Estimates, from a fitted model

# ML-estimated formation enthalpy [eV/atom]; ML-estimated volume per atom [Å³]; ML-estimated incompressibility [GPa]
Mn3C2 | -0.11 9.1 200
CaY2O4 [Pnma] | -3.7 13.9 120
PrRb3Br6 | -2.1 40 13
NiFe(SiO3)2 | -2.4 10.4 130
LiTiO5I | -2.0 12.9 57
SbSCl0.27I0.73 | -0.39 28 21
ZnO0.72S0.28 | -1.6 14.0 120
Ba0.198Pb0.132Cd0.541Sr0.129F2 | -3.0 14.9 74
MgNi1.85Ge0.15 [P6_3/mmc, hexagonal] | -0.28 13.3 120
Ba2O | -1.9 41 16
GdNb2 | -0.02 22 90
H2O2Sr | -2.0 12.0 32
CuI2 | -0.23 32 18
CSb2 | 0.43 21 49
Tl3Ga | 0.01 27 35
ErCeAsP | -1.7 25 90
K2SO3 | -2.0 17.3 27
Cs3P | -0.39 43 14
GaNa3F6 | -3.1 12.4 48
Hg2Gd | -0.53 24 64
Ni4Te | -0.11 12.9 150
BaS4O9 | -1.7 16.1 18
Eu3Si4 | -0.67 24 60
Sr11Dy | -0.01 54 13
Mn17Ge31 | -0.08 14.9 90
Cu3Y | -0.21 16.3 90
TiN3 | -0.55 10.4 100
DyH3 | -0.63 9.6 90
SnAgPr | -0.64 25 66
MnK2H4 | -0.24 16.7 21
MoAgCs2Cl6 | -1.6 28 23
F5LiZr | -3.8 12.8 42